Estimated by a model fitted to DFT

Calculations on Pm-3m YPd3(100) on P-4m2 AlGaAs2(001) [zincblende (100)] with surrogate r2SCAN+rVV10 (remark: this method failed a lab check: work of separation) yield an ideal work of separation (W_sep) of 2.16 J/m2.
Calculations on P63mc MoN(10-10) on I-43d Y2C3(100) with surrogate r2SCAN+rVV10 yield an ideal work of separation (W_sep) of 2.37 J/m2.
Calculations on hexagonal Ru7B3(0001)/cubic La(111) with surrogate r2SCAN+rVV10 yield an ideal work of separation (W_sep) of 4.41 J/m2.
With surrogate r2SCAN+rVV10, we obtain for cubic LaPb3(111)/wurtzite CuI(10-10) (remark: this method failed a lab check: work of separation) an ideal work of separation (W_sep) of 0.6 J/m2.
With surrogate r2SCAN+rVV10, we obtain for cubic Nb3Sn(100)/cubic CdS(100) (remark: this method failed a lab check: work of separation) an ideal work of separation (W_sep) of 2.1 J/m2.
Calculations on Pd(111) on MoSi2(001) (molybdenum disilicide structure) with surrogate r2SCAN+rVV10 (remark: this method has passed no lab check, and failed one on pairs that react) yield a separation work of 4.87 J/m2.
With surrogate r2SCAN+rVV10, we obtain for Fm-3m NiSi2(110) on Cmcm V2B3(010) an ideal work of separation (W_sep) of 3.94 J/m2.
With surrogate r2SCAN+rVV10, we obtain for P6/mmm YGa2(0001) on P4/nmm BaHfN2(001) (remark: this method failed a lab check: work of separation) an ideal work of separation (W_sep) of 1.21 J/m2.
Calculations on P63/mmc MnSb(10-10) on Pm-3m Ti3AlN(111) with surrogate r2SCAN+rVV10 yield an ideal work of separation (W_sep) of 2.54 J/m2.
With surrogate r2SCAN+rVV10, we obtain for CsCl-type HoRh(110)/half-Heusler YPtSb(110) (remark: this method failed a lab check: work of separation) an ideal work of separation (W_sep) of 2.63 J/m2.
Calculations on tetragonal CrO2(110)/tetragonal AgGaSe2(101) with surrogate r2SCAN+rVV10 (remark: this method failed a lab check: work of separation) yield an ideal work of separation (W_sep) of 1.07 J/m2.
With surrogate r2SCAN+rVV10, we obtain for cubic Na2S(111)/rhombohedral Al2O3(01-12) an ideal work of separation (W_sep) of 0.54 J/m2.
With surrogate r2SCAN+rVV10, we obtain for hexagonal WC(10-10)/orthorhombic Ca2Sn(001) (remark: this method failed a lab check: work of separation) an ideal work of separation (W_sep) of 2.09 J/m2.
Calculations on orthorhombic NbB(001)/tetragonal Nd2O2Te(103) with surrogate r2SCAN+rVV10 (remark: this method failed a lab check: work of separation) yield an ideal work of separation (W_sep) of 1.59 J/m2.
Calculations on tetragonal W2B(001)/trigonal NiTe2(0001) with surrogate r2SCAN+rVV10 yield an ideal work of separation (W_sep) of 2.76 J/m2.
Calculations on hexagonal Tc(0001)/cubic Mo3Si(111) with surrogate r2SCAN+rVV10 yield an ideal work of separation (W_sep) of 5.41 J/m2.
With surrogate r2SCAN+rVV10, we obtain for body-centered tetragonal Pa(110)/hexagonal AlN(11-20) (remark: this method failed a lab check: work of separation) an ideal work of separation (W_sep) of 3.12 J/m2.
Calculations on cubic ZrRh3(100)/monoclinic Ni3Sn4(001) with surrogate r2SCAN+rVV10 yield an ideal work of separation (W_sep) of 4.3 J/m2.
Calculations on I41md NbAs(101) on P6/mmm VB2(10-11) with surrogate r2SCAN+rVV10 yield an ideal work of separation (W_sep) of 2.5 J/m2.
Calculations on P-4m2 InGaAs2(100) [zincblende (110)] on P21/c As2S3(010) with surrogate r2SCAN+rVV10 yield an ideal work of separation (W_sep) of 0.37 J/m2.
Calculations on cubic Ta3Al2C(110)/cubic Cs2PtCl6(110) with surrogate r2SCAN+rVV10 (remark: this method failed a lab check: work of separation) yield an ideal work of separation (W_sep) of 1.6 J/m2.
Calculations on polar orthorhombic ZrO2(100)/cubic Ar(110) with surrogate r2SCAN+rVV10 yield an ideal work of separation (W_sep) of 0.2 J/m2.
With surrogate r2SCAN+rVV10, we obtain for tetragonal SrGa4(101)/orthorhombic Ca2Ge(100) (remark: this method failed a lab check: work of separation) an ideal work of separation (W_sep) of 1.73 J/m2.
With surrogate r2SCAN+rVV10, we obtain for double perovskite Ca3WO6(001)/tetragonal ZnCN2(100) an ideal work of separation (W_sep) of 0.89 J/m2.
With surrogate r2SCAN+rVV10, we obtain for R-3m Sb2Te2Se(0001) on I41/a CaZnF4(112) an ideal work of separation (W_sep) of 0.27 J/m2.
Calculations on orthorhombic ScSi(010)/monoclinic Hf2Te(001) with surrogate r2SCAN+rVV10 yield an ideal work of separation (W_sep) of 1.66 J/m2.
With surrogate r2SCAN+rVV10, we obtain for Cu3Au-type VIr3(111)/delafossite PtCoO2(0001) an ideal work of separation (W_sep) of 6.39 J/m2.
With surrogate r2SCAN+rVV10, we obtain for trigonal MgCl2(0001)/rhombohedral CrBr3(0001) an ideal work of separation (W_sep) of 0.21 J/m2.
With surrogate r2SCAN+rVV10, we obtain for orthorhombic CaAg(001)/cubic LaPt2(110) an ideal work of separation (W_sep) of 2.23 J/m2.
Calculations on orthorhombic FeAl6(111)/tetragonal WSi2(001) with surrogate r2SCAN+rVV10 yield an ideal work of separation (W_sep) of 2.57 J/m2.
With surrogate r2SCAN+rVV10, we obtain for orthorhombic YGe3(010)/cubic TiCoSb(110) (remark: this method failed a lab check: work of separation) an ideal work of separation (W_sep) of 2.62 J/m2.
With surrogate r2SCAN+rVV10, we obtain for B2 PrHg(111)/cubic PtAl(110) an ideal work of separation (W_sep) of 2.91 J/m2.